Surrogate-model predictions

- Pm-3m Ti3InN(100) on Fm-3m MgSe(100): ML-r2SCAN+rVV10 (remark: this method failed a lab check: work of separation) separation work 1.1 J/m2
- cubic ScPt3(110)/tetragonal Zr5Te4(100) interface: ML-r2SCAN+rVV10 separation work 3 J/m2
- rhombohedral NiCl2(0001)/cubic Cu3VS4(110) interface: ML-r2SCAN+rVV10 separation work 0.3 J/m2
- Li(110)–YAlO3(001) interface: ML-r2SCAN+rVV10 (remark: this method failed a lab check: a work of adhesion's change between two substrates) ideal work of separation (W_sep) 1.3 J/m2
- P63/mmc TiSe(10-10) on Pm-3m TmIn3(110): ML-r2SCAN+rVV10 separation work 1.4 J/m2
- Fd-3m LuIr2(100) on P4132 Nb3Al2C(100): ML-r2SCAN+rVV10 separation work 4.5 J/m2
- hexagonal Ti2GaC(0001)/hexagonal Re(10-11) interface: ML-r2SCAN+rVV10 separation work 5.8 J/m2
- Cu(001) on PdSi(011) (MnP structure): ML-r2SCAN+rVV10 (remark: this method has passed no lab check, and failed one on pairs that react) ideal work of separation (W_sep) 2.8 J/m2
- orthorhombic NbB(111)/B2 ErMg(111) interface: ML-r2SCAN+rVV10 separation work 3.2 J/m2
- Al(111)–N-terminated ε-TaN-structured TaN(11−21) interface: ML-r2SCAN+rVV10 (remark: this method has passed no lab check, and failed one on pairs that react) ideal work of separation (W_sep) 2.4 J/m2
- hexagonal LaZn5(10-10)/bcc Nb(110) interface: ML-r2SCAN+rVV10 separation work 3.1 J/m2
- I4/mmm SrGa4(112) on I-42d CdSiAs2(101): ML-r2SCAN+rVV10 (remark: this method failed a lab check: work of separation) separation work 0.9 J/m2
- R-3c LaCuO3(01-12) on F-43m ZnTe(100): ML-r2SCAN+rVV10 (remark: this method failed a lab check: work of separation) separation work 1.5 J/m2
- C15 LuIr2(111)/cubic NbN(100) interface: ML-r2SCAN+rVV10 separation work 3.3 J/m2
- Ni(001)–Sr-terminated SrZrO3(010) interface: ML-r2SCAN+rVV10 (remark: this method failed a lab check: a work of adhesion's change between two substrates) ideal work of separation (W_sep) 1.4 J/m2
- cubic RuAl(111)/trigonal Li2CeP2(0001) interface: ML-r2SCAN+rVV10 (remark: this method failed a lab check: work of separation) separation work 3.6 J/m2
- cubic ScAl3(110)/cubic Li2AgSb(110) interface: ML-r2SCAN+rVV10 (remark: this method failed a lab check: work of separation) separation work 1.5 J/m2
- rutile RuO2(100)/rhombohedral Ca2AsI(0001) interface: ML-r2SCAN+rVV10 (remark: this method failed a lab check: work of separation) separation work 0.6 J/m2
- tetragonal MoSi2(001)/α-Al(110) interface: ML-r2SCAN+rVV10 separation work 2.4 J/m2
- orthorhombic V2C(110)/monoclinic InNbO4(110) interface: ML-r2SCAN+rVV10 (remark: this method failed a lab check: work of separation) separation work 3.6 J/m2
- tetragonal K2PtCl4(111)/rhombohedral NaTmS2(10-14) interface: ML-r2SCAN+rVV10 separation work 0.3 J/m2
- monoclinic Ta2Te3(20-1)/tetragonal ZrS(001) interface: ML-r2SCAN+rVV10 separation work 0.4 J/m2
- orthorhombic Ti9Se2(010)/rhombohedral LiPb(10-11) interface: ML-r2SCAN+rVV10 separation work 1.5 J/m2
- orthorhombic FeSe2(101)/cubic ZnGa2O4(100) interface: ML-r2SCAN+rVV10 separation work 1.5 J/m2
- cubic YbHg(110)/hexagonal Ti2InN(10-10) interface: ML-r2SCAN+rVV10 separation work 1.6 J/m2
- hexagonal YB2(10-11)/hexagonal NbAu2(10-11) interface: ML-r2SCAN+rVV10 separation work 2.7 J/m2
- C2/m TaAs2(20-1) on I-4 BAsO4(100): ML-r2SCAN+rVV10 (remark: this method failed a lab check: work of separation) separation work 0.4 J/m2
- orthorhombic Si2N2O(110)/rhombohedral ZnTiO3(10-14) interface: ML-r2SCAN+rVV10 separation work 1.7 J/m2
- fcc Au(111)/D022 NbGa3(101) interface: ML-r2SCAN+rVV10 separation work 2.7 J/m2
- α-Al(100)/hexagonal WC(11-20) interface: ML-r2SCAN+rVV10 separation work 3.8 J/m2
- fluorite-type NiSi2(110)/B2 TiTc(110) interface: ML-r2SCAN+rVV10 separation work 4.2 J/m2
- P63/mmc PtSb(10-11) on I4/m Ti4O5(100): ML-r2SCAN+rVV10 separation work 2.9 J/m2